These calculated values have been blurred a little, so none is exact

According to approximate HSE06, Ti(Hf)–In(Hf) in monoclinic HfO2 in P21/c has a binding energy (positive if they attract) (In_Hf(-1) + Ti_Hf(-1) → In_Hf–Ti_Hf(-2)) of 0.11 eV.
According to approximate HSE06, Si(C)–P(C) in 4H-SiC has a binding energy (positive if they attract) (Fermi level at the conduction band's bottom) of -0.11 eV.
According to approximate HSE06, Si on In's site next to Si on In's site in bixbyite In2O3 in Ia-3 has a binding energy (positive if they attract) (between neutral defects) of -0.02 eV.
According to approximate HSE06, S(N)–Mn(Ga) in wurtzite GaN has a transition level above valence band (+2/+1) of 0.53 eV.